A fitted model's guesses for known or invented materials (not first-principles results).

| Crystal | Space group | Method | α$_{dir}$(589 nm) [per μm] |
|---|---|---|---|
| NaBiWO$_{4}$(SO$_{4}$) | I$\bar{4}$ | ML-r2SCAN shifted to the HSE06 gap + spin-orbit coupling | 0.0 |
| TiCoO$_{4}$ | R$\bar{3}$m | ML-r2SCAN shifted to the HSE06 gap | 0.0 |
| InCrO$_{4}$F | C2/m | ML-r2SCAN shifted to the HSE06 gap | 0.0 |
| RbK2NpF8 | P-4m2, tetragonal | ML-r2SCAN shifted to the HSE06 gap | 0.0 |
| BiCaI | P21/m | ML-r2SCAN+rVV10 shifted to the HSE06 gap | 26.7 |
| NaFeTi$_{3}$O$_{8}$ | Cm | ML-r2SCAN+U shifted to the HSE06 gap | 0.0 |
| CsTlBeBr$_{4}$ | P2$_{1}$/m | ML-r2SCAN shifted to the HSE06 gap + spin-orbit coupling | 0.0 |
| C$_{5}$H$_{4}$BeNTl | C2/c | ML-r2SCAN+rVV10 shifted to the HSE06 gap | 0.0 |
| NaRbCeBr6 | P-31c | ML-r2SCAN+rVV10 shifted to the HSE06 gap | 0.0 |
| K2AgCrF6 | P-1 | ML-r2SCAN+U shifted to the HSE06 gap | 0.0 |
| SrSnVO$_{5}$ | C2/c | ML-r2SCAN+U shifted to the HSE06 gap | 0.0 |
| Y$_{4}$GaSbS$_{9}$ | Aea2 | ML-r2SCAN shifted to the HSE06 gap | 0.0 |
| Na2HfUN4 | P2/m | ML-r2SCAN shifted to the HSE06 gap | 0.0 |
| C8H10O8As2U | P21/c | ML-r2SCAN+rVV10 shifted to the HSE06 gap | 0.0 |
| Ca$_{11}$Si$_{9}$Sb$_{16}$ | P1 | ML-r2SCAN shifted to the HSE06 gap | 22.1 |
| LaBTe$_{3}$ | P2$_{1}$/c | ML-r2SCAN shifted to the HSE06 gap | 9.9 |
| NaCa$_{3}$BiO$_{6}$ | C2/c | ML-r2SCAN shifted to the HSE06 gap | 0.0 |
| As3GaCr2O12 | C2/c | ML-r2SCAN+U shifted to the HSE06 gap | 0.1 |
| NaMg4As3 | P4/mmm | ML-r2SCAN shifted to the HSE06 gap | 0.6 |
| SrYCd$_{3}$InSe$_{6}$ | Cmcm | ML-r2SCAN+rVV10 shifted to the HSE06 gap | 2.8 |
| O4H10Cl2N10Zn | C2/c | ML-r2SCAN+rVV10 shifted to the HSE06 gap | 0.0 |
| Y4TeH4Se3 | I-4 | ML-r2SCAN shifted to the HSE06 gap | 0.0 |
| K$_{2}$NaBP$_{2}$O$_{8}$ | P$\bar{1}$ | ML-r2SCAN shifted to the HSE06 gap | 0.0 |
| C$_{12}$H$_{13}$BF$_{2}$Au$_{4}$ | P$\bar{1}$ | ML-r2SCAN+rVV10 shifted to the HSE06 gap | 0.6 |
| Ge13H15Cl2NO | P21 | ML-r2SCAN+rVV10 shifted to the HSE06 gap | 0.0 |
| Mg2ZnSb2 | P3m1 | ML-r2SCAN+rVV10 shifted to the HSE06 gap | 14.6 |
| RbVO(As$_{2}$O$_{7}$) | P2$_{1}$/c | ML-r2SCAN shifted to the HSE06 gap | 0.0 |
| C7H5Cl2NO | Cc | ML-r2SCAN+rVV10 shifted to the HSE06 gap | 0.0 |
| K2SrCaAs2 | P-4m2 | ML-r2SCAN+rVV10 shifted to the HSE06 gap | 0.1 |
| Si20H12F4N2 | P21/c | ML-r2SCAN+rVV10 shifted to the HSE06 gap | 0.0 |
| Y$_{3}$ONS$_{2}$ | Pnma | ML-r2SCAN shifted to the HSE06 gap | 0.0 |
| Sc$_{5}$Y$_{11}$O$_{24}$ | P1 | ML-r2SCAN shifted to the HSE06 gap | 0.0 |